Estimated by a model fitted to DFT

## Fm-3m Fe3Al (111)/Fm-3m YN (100)
ML-predicted r²SCAN+rVV10 results
remark: this method failed a lab check: work of separation
work of separation (WoS): 2.76 J m-2

## Pm-3m HfIr3 (111)/P42/mnm TiO2 (101)
ML-predicted r²SCAN+rVV10 results
remark: this method failed a lab check: work of separation
work of separation (WoS): 2.22 J m-2

## Pm-3m HoMg (110)/I4/mmm TiAl3 (112)
ML-predicted r²SCAN+rVV10 results
work of separation (WoS): 2.34 J m-2

## Immm V3B4(110) on P63/mmc Lu(0001)
ML-predicted r²SCAN+rVV10 results
work of separation (WoS): 3.93 J m-2

## Im-3m W(110) on Pm-3m ErMg(111)
ML-predicted r²SCAN+rVV10 results
work of separation (WoS): 3.26 J m-2

## I4/mcm Ta2B (101)/Pnma CaSnO3 (001)
ML-predicted r²SCAN+rVV10 results
remark: this method failed a lab check: work of separation
work of separation (WoS): 3.73 J m-2

## Fm-3m LaSe (100)/Pnnm OsP2 (010)
ML-predicted r²SCAN+rVV10 results
remark: this method failed a lab check: work of separation
work of separation (WoS): 1.93 J m-2

## R-3m AgScO2 (0001)/Fdd2 Au2O3 (100)
ML-predicted r²SCAN+rVV10 results
work of separation (WoS): 1.92 J m-2

## R-3c LaCuO3(01-12) on I41/amd YSi2(001)
ML-predicted r²SCAN+rVV10 results
work of separation (WoS): 6 J m-2

## Pnma Cr3C2(100) on F-43m ZnSe(100)
ML-predicted r²SCAN+rVV10 results
remark: this method failed a lab check: work of separation
work of separation (WoS): 2.25 J m-2

## Fm-3m YSe (100)/P42/mnm CoGa3 (001)
ML-predicted r²SCAN+rVV10 results
work of separation (WoS): 1.89 J m-2

## C2/m BaBiO3 (111)/Fm-3m ZrO2 (110)
ML-predicted r²SCAN+rVV10 results
work of separation (WoS): 1.95 J m-2

## I4/mcm Ni2B (101)/Cmcm NbB (010)
ML-predicted r²SCAN+rVV10 results
work of separation (WoS): 5.26 J m-2

## Fm-3m Pd (100)/Fm-3m HfN (100)
ML-predicted r²SCAN+rVV10 results
work of separation (WoS): 3.79 J m-2

## Fm-3m Au(111) on I41/amd LuPO4(100)
ML-predicted r²SCAN+rVV10 results
remark: this method failed a lab check: work of separation
work of separation (WoS): 0.58 J m-2

## Fm-3m LaS (100)/R32 Ni3S2 (10-11)
ML-predicted r²SCAN+rVV10 results
work of separation (WoS): 2.07 J m-2

## Fd-3m LaRh2(110) on P6/mmm FeSn(10-10)
ML-predicted r²SCAN+rVV10 results
work of separation (WoS): 2.77 J m-2

## C2/m Nb6C5 (021)/Fm-3m TiC (100)
ML-predicted r²SCAN+rVV10 results
work of separation (WoS): 2.56 J m-2

## P-6m2 MoP (0001)/Fm-3m KBr (100)
ML-predicted r²SCAN+rVV10 results
remark: this method failed a lab check: work of separation
work of separation (WoS): 0.56 J m-2

## Cmcm CaAg (010)/Pm-3m MgPd (100)
ML-predicted r²SCAN+rVV10 results
work of separation (WoS): 2.6 J m-2

## I4/mcm Ta2Ni (211)/Fm-3m KCl (100)
ML-predicted r²SCAN+rVV10 results
remark: this method failed a lab check: work of separation
work of separation (WoS): 0.59 J m-2

## P4/mmm MnPt (001)/I41/amd Mg2NF (001)
ML-predicted r²SCAN+rVV10 results
remark: this method failed a lab check: work of separation
work of separation (WoS): 1.83 J m-2

## R-3m Y2C (10-14)/P63/mmc PtSb (10-10)
ML-predicted r²SCAN+rVV10 results
work of separation (WoS): 2 J m-2

## P6/mmm LaZn5 (11-21)/R-3c TeO3 (01-12)
ML-predicted r²SCAN+rVV10 results
remark: this method failed a lab check: work of separation
work of separation (WoS): 4.39 J m-2

## P-3m1 Co2AlSi2 (0001)/R3m KNO3 (11-20)
ML-predicted r²SCAN+rVV10 results
remark: this method failed a lab check: work of separation
work of separation (WoS): 0.57 J m-2

## Pm-3m CuAu3 (110)/P-3m1 BaMg2As2 (0001)
ML-predicted r²SCAN+rVV10 results
remark: this method failed a lab check: work of separation
work of separation (WoS): 1.89 J m-2

## Pmmn Cu3Sn(100) on P63/mmc Ru(10-11)
ML-predicted r²SCAN+rVV10 results
work of separation (WoS): 4.1 J m-2

## R-3m PtCoO2 (0001)/P63/mmc AgCoO2 (0001)
ML-predicted r²SCAN+rVV10 results
remark: this method failed a lab check: work of separation
work of separation (WoS): 3.11 J m-2

## P42/mnm TiO2 (110)/P63/m Si3N4 (11-20)
ML-predicted r²SCAN+rVV10 results
work of separation (WoS): 2.2 J m-2

## Fm-3m Au (111)/Pnma K2SO4 (100)
ML-predicted r²SCAN+rVV10 results
remark: this method failed a lab check: work of separation
work of separation (WoS): 0.3 J m-2

## R-3m MoB2 (10-14)/P63/mmc AlTi4N3 (0001)
ML-predicted r²SCAN+rVV10 results
work of separation (WoS): 5.08 J m-2

## Mo(110) on Nb2C(01−11) (anti-CdI2 structure)
ML-predicted r²SCAN+rVV10 results
remark: this method has passed no lab check, and failed one on pairs that react
interfacial cleavage energy: 4.45 J m-2